Estimates, from a fitted model

# ML-estimated band gap [eV]; ML-estimated atomic volume [Å^3]
Ce0.001K0.801Sr0.998P1.2O4 is 7.39 14.7
Nd2.9Ca0.1VS7 is 1.19 21
Sn2SbO0.9Se1.1I3 is 1.54 33
AgAl0.75Ga0.25Te2 is 1.91 30
Rb2Sn0.96Pd0.04Cl6 is 3.57 29
GdIn2.94Ge0.06S6 is 1.25 22
FeI3 is 2.65 36
Se0.1S0.9 is 2.42 26